# Properties predicted by machine learning for possibly hypothetical materials (not first-principles results)

* FeP3O9 in P-1, neutral Fe vacancy, Fe-rich: ML-r2SCAN meta-GGA formation energy 10.03 eV